# ML estimates for possibly hypothetical materials (not simulated directly)

rubidium aluminate (R32, No. 155) / ML-r²SCAN / optical dielectric constant calculated with r2SCAN: 2.64
SrPS4 (C2/c, No. 15) / ML-HSE / electronic dielectric constant: 4.26
potassium hexafluorophosphate (R-3, No. 148) / ML-HSE / electronic dielectric constant: 1.86
C8H7BrO3 (C2/c, No. 15) / ML-HSE / electronic dielectric constant: 2.92